# A fitted model's guesses for materials that may not exist (not simulated directly)

Within ML-DFT (r2SCAN), Co1 Fe1 Ge2 Lu1 (I-4, No. 82) is found to have a resistivity ρ at 300 K of 37.2 μΩ-cm. Within ML-r²SCAN+rVV10, B6 C8 Mg3 (C2221, No. 20) is found to have a modulus of rigidity of 109 GPa. Ba1 Ni1 O2 (110) (I-42d, No. 122) (from the bulk band edges) was studied in ML-DFT (r2SCAN), where its valence band maximum below the vacuum level equals 3.56 eV. Ca1 Pd2 Sb1 (Fm-3m, No. 225) was studied in ML-PBEsol with spin–orbit coupling, where its resistivity ρ at 300 K equals 73 μΩ-cm.